Estimated by a model fitted to DFT

At the ML-predicted r2SCAN+rVV10 level, Zr3Al3C5(0001) [P63/mmc] on top of ThGe(100) [Fm-3m] shows an ideal work of separation (W_sep) of 2.04 J/m2.
At the ML-predicted r2SCAN+rVV10 level, ScNi2(110) [Fd-3m] on top of NbGa3(101) [I4/mmm] shows an ideal work of separation (W_sep) of 3.67 J/m2.
At the ML-predicted r2SCAN+rVV10 level, InTe(111) [Fm-3m] on top of ZrNi3(0001) [P63/mmc] shows an ideal work of separation (W_sep) of 2.07 J/m2.
At the ML-predicted r2SCAN+rVV10 level, HfGe2(010) [Cmcm] on top of YbSi2(10-11) [P6/mmm] shows an ideal work of separation (W_sep) of 1.99 J/m2.